ML-r²SCAN+rVV10 predicts that Na₃AgO₂(011) on CuGaSe₂(101) has a shortest distance across of 1.8 Å.
ML-r²SCAN+rVV10 gives P63/mmc Ru(10-10) on I41/a SrAu2O4(100) a shortest distance across of 1.9 Å.
ML-r²SCAN+rVV10 gives I4/mcm Hf2Ge(101) on P63/mmc Tl(10-11) a shortest distance across of 2.9 Å.
ML-r²SCAN+rVV10 predicts that RuO₂(100) on MgH₂(110), coincidence cell 2 has a shortest distance across of 1.6 Å.
ML-r²SCAN+rVV10 gives body-centered cubic W(110) on MgSe(100) a shortest distance across of 2.7 Å.
ML-r²SCAN+rVV10 gives R-3m PdCoO2(01-12) on R-3m RbLaO2(0001) a shortest distance across of 3.1 Å.
ML-r²SCAN+rVV10 predicts that InN(10-10) on SiSe₂(110) has a shortest distance across of 2.8 Å.
ML-r²SCAN+rVV10 gives Mo₅Si₃(100) on YF₃(010) a shortest distance across of 2.2 Å.
ML-r²SCAN+rVV10 predicts that PdTe₂(0001) on MgO(100), coincidence cell 2 has a shortest distance across of 3.2 Å.
ML-r²SCAN+rVV10 gives Cu₃TaTe₄(100) on Zr₃GeO₈(101) a shortest distance across of 1.9 Å.
ML-r²SCAN+rVV10 predicts that LaS(100) on AlInN₂(100) [wurtzite (11-20)] has a shortest distance across of 2.4 Å.
ML-r²SCAN+rVV10 predicts that Fm-3m TiN(100) on P63/mcm Ta5N6(10-10) has a shortest distance across of 2.1 Å.
ML-r²SCAN+rVV10 gives cubic CsPbBr₃(110) on Si(100), coincidence cell 3 a shortest distance across of 2.3 Å.
ML-r²SCAN+rVV10 predicts that MnIr(110) on K₂PdCl₄(100) has a shortest distance across of 2.4 Å.
ML-r²SCAN+rVV10 predicts that MgO₂H₂(0001) on SiC(110) [F-43m], coincidence cell 3 has a shortest distance across of 1.9 Å.
ML-r²SCAN+rVV10 gives PdCu₃(110) on YPO₄(100) a shortest distance across of 2.0 Å.